ML-r2SCAN gives BaLiNb3O9 in P212121 (remark: without LO-TO splitting) a maximum zone-center phonon frequency (no LO-TO splitting) of 917 cm⁻¹. ML-r2SCAN predicts that GeTi2O6 in C2 (remark: without LO-TO splitting) has a maximum zone-center phonon frequency (no LO-TO splitting) of 931 cm⁻¹. ML-r²SCAN+U gives F2V2O7 in Fd-3m (remark: without LO-TO splitting) a maximum zone-center phonon frequency (no LO-TO splitting) of 1132 cm⁻¹. ML-r2SCAN predicts that La2FeSbO7 in Imma (remark: without LO-TO splitting) has a maximum zone-center phonon frequency (no LO-TO splitting) of 715 cm⁻¹. ML-r²SCAN+U predicts that Ca2RhNbO6 in Pbcn (remark: without LO-TO splitting) has a maximum zone-center phonon frequency (no LO-TO splitting) of 814 cm⁻¹. ML-r2SCAN gives CsHBr2 in I4/mcm (remark: without LO-TO splitting) a maximum zone-center phonon frequency (no LO-TO splitting) of 888 cm⁻¹. ML-r²SCAN+U gives Ca3ZnCoO6 in C2/c (remark: without LO-TO splitting) a maximum zone-center phonon frequency (no LO-TO splitting) of 634 cm⁻¹. ML-r2SCAN gives Ba3ZrTa2I6O25 in P63mc (remark: without LO-TO splitting) a maximum zone-center phonon frequency (no LO-TO splitting) of 889 cm⁻¹. ML-r2SCAN gives CsMgAsO4 in R-3 (remark: without LO-TO splitting) a maximum zone-center phonon frequency (no LO-TO splitting) of 893 cm⁻¹. ML-r2SCAN predicts that Li5Ge2 in R-3m (remark: without LO-TO splitting) has a maximum zone-center phonon frequency (no LO-TO splitting) of 425 cm⁻¹. ML-r²SCAN+rVV10 gives Ni3P2Se8 in P-3m1 (remark: without LO-TO splitting) a maximum zone-center phonon frequency (no LO-TO splitting) of 537 cm⁻¹. ML-r²SCAN+rVV10 gives CaYAgSe3 in Cmcm (remark: without LO-TO splitting) a maximum zone-center phonon frequency (no LO-TO splitting) of 208 cm⁻¹. ML-r2SCAN predicts that Hg3Se2F2 in I213 (remark: without LO-TO splitting) has a maximum zone-center phonon frequency (no LO-TO splitting) of 261 cm⁻¹. ML-r²SCANh predicts that InScN2 in Pna21 (remark: without LO-TO splitting) has a maximum zone-center phonon frequency (no LO-TO splitting) of 672 cm⁻¹. ML-r²SCAN+U+rVV10 gives RhF2·H2O in Pna21 (remark: without LO-TO splitting) a maximum zone-center phonon frequency (no LO-TO splitting) of 3654 cm⁻¹. ML-r2SCAN gives Mg3Sn5 in P4/mmm (remark: without LO-TO splitting) a maximum zone-center phonon frequency (no LO-TO splitting) of 214 cm⁻¹. ML-r2SCAN predicts that C13H12N2O4S2 in P-1 (remark: without LO-TO splitting) has a maximum zone-center phonon frequency (no LO-TO splitting) of 3215 cm⁻¹. ML-r²SCAN+U predicts that SrCo(SeO4)2 in Immm (remark: without LO-TO splitting) has a maximum zone-center phonon frequency (no LO-TO splitting) of 931 cm⁻¹. ML-r²SCAN+U predicts that Ca2CrNbO6 in Fm-3m (remark: without LO-TO splitting) has a maximum zone-center phonon frequency (no LO-TO splitting) of 861 cm⁻¹. ML-r2SCAN predicts that CaWO4 in Pbcn (remark: without LO-TO splitting) has a maximum zone-center phonon frequency (no LO-TO splitting) of 929 cm⁻¹. ML-HSE06 gives Ba3Sm4O9 in R32 (remark: without LO-TO splitting) a maximum zone-center phonon frequency (no LO-TO splitting) of 649 cm⁻¹. ML-r2SCAN gives La2Nb2Zn3PtO12 in Imma (remark: without LO-TO splitting) a maximum zone-center phonon frequency (no LO-TO splitting) of 770 cm⁻¹. ML-r²SCAN+rVV10 gives Ag2MgSnS4 in Pbam (remark: without LO-TO splitting) a maximum zone-center phonon frequency (no LO-TO splitting) of 368 cm⁻¹. ML-r2SCAN predicts that Sc6Si4Te4S2O11 in I41/amd (remark: without LO-TO splitting) has a maximum zone-center phonon frequency (no LO-TO splitting) of 1021 cm⁻¹. ML-r2SCAN predicts that LaPdSi2 in Cmcm (remark: without LO-TO splitting) has a maximum zone-center phonon frequency (no LO-TO splitting) of 368 cm⁻¹. ML-r2SCAN predicts that Ba2Ni(BO3)2 in R-3m (remark: without LO-TO splitting) has a maximum zone-center phonon frequency (no LO-TO splitting) of 1229 cm⁻¹. ML-r2SCAN predicts that Ca2SnBiN in P4/mmm (remark: without LO-TO splitting) has a maximum zone-center phonon frequency (no LO-TO splitting) of 413 cm⁻¹. ML-r2SCAN predicts that Ti4Si2Ni3C2S5 in P-6m2 (remark: without LO-TO splitting) has a maximum zone-center phonon frequency (no LO-TO splitting) of 727 cm⁻¹. ML-r2SCAN predicts that AgHgVO4 in C2/c (remark: without LO-TO splitting) has a maximum zone-center phonon frequency (no LO-TO splitting) of 867 cm⁻¹. ML-r²SCAN+U predicts that Ba2NiGe2O7 in P-421m (remark: without LO-TO splitting) has a maximum zone-center phonon frequency (no LO-TO splitting) of 835 cm⁻¹. ML-r2SCAN gives Cu2Sc2Se3S in P31c (remark: without LO-TO splitting) a maximum zone-center phonon frequency (no LO-TO splitting) of 333 cm⁻¹. ML-r2SCAN gives Ti2O2N in Pmc21 (remark: without LO-TO splitting) a maximum zone-center phonon frequency (no LO-TO splitting) of 732 cm⁻¹.